Machine-learning estimates, not calculations

- Mg(0001) bonded to TiSi-terminated Ti5Si3(0001) (Mn5Si3 structure): estimated r²SCAN+rVV10 (remark: this method has passed no lab check, and failed one on pairs that react) ideal work of separation (W_sep) 1.81 J/m²
- Cmcm LaRh(010) on Imm2 Cu2SnTe3(010): estimated r²SCAN+rVV10 separation work 1.65 J/m²
- Pm-3n Mo3Si(110) covered by Pmmn RuB2(110): estimated r²SCAN+rVV10 separation work 4.85 J/m²
- F-43m CdTe(100) covered by Pm-3m TiRu(100): estimated r²SCAN+rVV10 (remark: this method failed a lab check: work of separation) separation work 2.31 J/m²
- Cd(0001) bonded to KBr(110) (rock salt structure): estimated r²SCAN+rVV10 (remark: this method failed a lab check: a work of adhesion's change between two substrates) ideal work of separation (W_sep) 0.32 J/m²
- P63/mmc Nb4AlC3(0001) on P-6m2 MoC(11-20): estimated r²SCAN+rVV10 separation work 4.74 J/m²
- Fm-3m RbF(100) on I4/mmm Th2N2Te(101): estimated r²SCAN+rVV10 separation work 0.76 J/m²
- R-3m YOF(0001) covered by Pm-3n Nb3Pt(111): estimated r²SCAN+rVV10 (remark: this method failed a lab check: work of separation) separation work 1.02 J/m²
- Im-3m Ir3Ge7(110) covered by R32 Ni3Se2(01-12): estimated r²SCAN+rVV10 separation work 1.91 J/m²
- F-43m ZnSe(110) covered by R-3m Bi(01-15): estimated r²SCAN+rVV10 (remark: this method failed a lab check: work of separation) separation work 0.34 J/m²
- Fm-3m Co(110) covered by R-3m PtCoO2(01-12): estimated r²SCAN+rVV10 separation work 2.87 J/m²
- Pna2_1 ZnSiN2(010) covered by Pnma TcP3(100): estimated r²SCAN+rVV10 separation work 1.96 J/m²
- Fm-3m TaC(100) on P4/mmm K2PdCl4(001): estimated r²SCAN+rVV10 (remark: this method failed a lab check: work of separation) separation work 0.3 J/m²
- R-3c IrF3(01-12) covered by I4/mmm Hf3Te2(001): estimated r²SCAN+rVV10 (remark: this method failed a lab check: work of separation) separation work 0.63 J/m²
- P6_222 TaGe2(0001) covered by R-3m PtCoO2(0001): estimated r²SCAN+rVV10 separation work 5.71 J/m²
- P4/mmm MnAl(001) covered by Cmcm LaRh(001): estimated r²SCAN+rVV10 separation work 2.78 J/m²